Neural-network predictions for known or invented materials (not calculations):

We ran ML-r²SCAN+U on Li$_{3}$Cu$_{2}$MnCl$_{9}$ (#164) and found that its μ$_{0M}$ is 0.155 T.

We ran ML-r2SCAN meta-GGA on La$_{3}$MoTe$_{5}$ (#193) and found that its μ$_{0M}$ is 0.025 T.